Crystal & Symmetry & Theory & Spin-orbit-corrected cohesive energy E$_{coh}$ [eV per atom] \\
\hline
Ca$_{2}$Pt$_{6}$WB & R$\bar{3}$m, no. 166 & ML-r²SCAN & 5.56 \\
BaSc$_{2}$Te$_{4}$ & Cmcm, no. 63 & ML-r2SCAN+rVV10 & 4.42 \\
Fe$_{4}$NiTe$_{16}$Pd$_{3}$ & P2/m, no. 10 & ML-r²SCAN & 2.99 \\
Tb$_{8}$S$_{3}$ & R$\bar{3}$m, no. 166 & ML-r2SCAN+rVV10 & 5.23 \\
Ca$_{6}$Mg$_{3}$Sc$_{2}$In & P$\bar{3}$, no. 147 & ML-r²SCAN & 2.45 \\
HfIrPdPa & F-43m & ML-r²SCAN & 6.36 \\
Ir$_{4}$Pt$_{15}$Cu & P4/mmm, no. 123 & ML-r²SCAN & 5.33 \\
Sr$_{2}$ZnNi$_{3}$Ge$_{4}$ & I$\bar{4}$m2, no. 119 & ML-r²SCAN & 3.85 \\
PtCuCo2 & P-1 & ML-r²SCAN & 4.62 \\
Nb$_{3}$Fe$_{2}$SnMoS$_{8}$ & P$\bar{4}$2m, no. 111 & ML-r²SCAN & 4.94 \\
Na2TiZnO4 & I-4 & ML-r²SCAN & 4.81 \\
Ba10Ni5Sn10Mo2Rh3 & Pm & ML-r²SCAN & 3.82 \\